ML estimates for known or invented materials:

According to ML-r2SCAN meta-GGA, a-ZrO$_{2}$ with a crystalline Mo$_{3}$V overlayer, with 4.5 O/nm² at the interface (remark: a learned potential made the glass; this method failed a lab check) has an effective work function of 4.1 eV.